ML-r2SCAN+rVV10 gives amorphous TiO₂-Bi₂O₃ (molar ratio 87.6:12.4) (remark: a learned potential made the glass) a material density of 5.3 g/cm3.
ML-r2SCAN+rVV10 gives amorphous HfO₂-BaO (molar ratio 85:15) (remark: a learned potential made the glass) a material density of 8.6 g/cm3.
ML-r2SCAN+rVV10 predicts that amorphous La₀.₆₄Al₀.₃₆O₀.₇₃N₀.₅₁ (remark: a learned potential made the glass) has a material density of 5.5 g/cm3.
ML-r2SCAN+rVV10 predicts that amorphous Sb₄₀Fe₃₃Te₂₇ (remark: a learned potential made the glass) has a material density of 6.4 g/cm3.
ML-r2SCAN gives amorphous Fe₇₆Zn₁₄P₁₀ (remark: a learned potential made the glass) a material density of 7.4 g/cm3.
ML-r2SCAN+rVV10 gives amorphous Ta₂O₅-Nb₂O₅ (26 mol% Nb₂O₅, balance Ta₂O₅) (remark: a learned potential made the glass) a material density of 6.5 g/cm3.
ML-r2SCAN+rVV10 predicts that amorphous Ga₂O₃-Bi₂O₃ (33 mol% Bi₂O₃, balance Ga₂O₃) (remark: a learned potential made the glass) has a material density of 6.5 g/cm3.
ML-r2SCAN+rVV10 gives amorphous Al53Y26Si21 oxide (remark: a learned potential made the glass) a material density of 3.6 g/cm3.
ML-r2SCAN gives amorphous Co60B26Hf14 (remark: a learned potential made the glass) a material density of 9.8 g/cm3.
ML-r2SCAN predicts that amorphous Fe77P12Si7Ni4 (remark: a learned potential made the glass) has a material density of 7.2 g/cm3.
ML-r2SCAN+rVV10 predicts that amorphous Fe88Zr12 oxynitride with 39% N (remark: a learned potential made the glass) has a material density of 5.4 g/cm3.
ML-r2SCAN+rVV10 gives amorphous Sb₅₄S₁₉Te₁₆Se₁₁ (remark: a learned potential made the glass) a material density of 5.4 g/cm3.
ML-r2SCAN+rVV10 gives amorphous La₂O₃-MgO (molar ratio 37.9:62.1) (remark: a learned potential made the glass) a material density of 5.2 g/cm3.
ML-r2SCAN+rVV10 predicts that amorphous SnO₂-In₂O₃-MgO (molar ratio 68.3:19.8:12) (remark: a learned potential made the glass) has a material density of 6.5 g/cm3.
ML-r2SCAN+rVV10 gives amorphous B₂O₃-SiO₂-Al₂O₃-ZrO₂ (molar ratio 26:46.6:11:16.4) (remark: a learned potential made the glass) a material density of 2.6 g/cm3.
ML-r2SCAN gives amorphous Ta56Si29B7Al8 (remark: a learned potential made the glass) a material density of 11.8 g/cm3.
ML-r2SCAN+rVV10 gives amorphous Al54Mo41Zr5 oxide (remark: a learned potential made the glass) a material density of 4.3 g/cm3.
ML-r2SCAN+rVV10 gives amorphous HfO₂-Al₂O₃-TiO₂ (molar ratio 81.1:11.1:7.8) (remark: a learned potential made the glass) a material density of 8.2 g/cm3.
ML-r2SCAN+rVV10 gives amorphous TiO₂-Nb₂O₅-Al₂O₃ (molar ratio 59.2:20.4:20.4) (remark: a learned potential made the glass) a material density of 4.0 g/cm3.
ML-r2SCAN+rVV10 gives amorphous Cu60Mg40 oxynitride with 65% N (remark: a learned potential made the glass) a material density of 4.4 g/cm3.
ML-r2SCAN+rVV10 predicts that amorphous B₂O₃-HfO₂-Al₂O₃ (molar ratio 35.4:46.2:18.5) (remark: a learned potential made the glass) has a material density of 4.9 g/cm3.
ML-r2SCAN+rVV10 gives amorphous Al₂O₃-HfO₂-SiO₂ (molar ratio 31.6:40.8:27.6) (remark: a learned potential made the glass) a material density of 5.2 g/cm3.
ML-r2SCAN+rVV10 predicts that amorphous Te76Al20Fe4 oxide (remark: a learned potential made the glass) has a material density of 5.1 g/cm3.
ML-r2SCAN+rVV10 predicts that amorphous Zr87Ti13 oxynitride with 25% N (remark: a learned potential made the glass) has a material density of 5.4 g/cm3.
ML-r2SCAN+rVV10 gives amorphous Y₂O₃-Lu₂O₃-HfO₂-SiO₂ (molar ratio 34.4:18.3:26:21.4) (remark: a learned potential made the glass) a material density of 6.6 g/cm3.
ML-r2SCAN+rVV10 predicts that amorphous Al₀.₆₂Si₀.₃₈O₀.₉₇N₀.₄₈ (remark: a learned potential made the glass) has a material density of 3.0 g/cm3.
ML-r2SCAN gives amorphous Ni₇₂Si₁₇Cr₆Nb₅ (remark: a learned potential made the glass) a material density of 8.1 g/cm3.
ML-r2SCAN+rVV10 gives amorphous Te₄₄Si₂₅Ga₂₅Sb₆ (remark: a learned potential made the glass) a material density of 4.8 g/cm3.
ML-r2SCAN gives amorphous Co₅₅B₃₇Si₅P₃ (remark: a learned potential made the glass) a material density of 7.4 g/cm3.
ML-r2SCAN+rVV10 predicts that amorphous B₅₀Se₃₅Ge₁₅ (remark: a learned potential made the glass) has a material density of 4.3 g/cm3.
ML-r2SCAN+rVV10 predicts that amorphous Sb13Ge25Sn16Te46 (remark: a learned potential made the glass) has a material density of 5.8 g/cm3.
ML-r2SCAN+rVV10 gives amorphous SnO₂-SiO₂-Y₂O₃ (molar ratio 61.7:31.9:6.4) (remark: a learned potential made the glass) a material density of 5.1 g/cm3.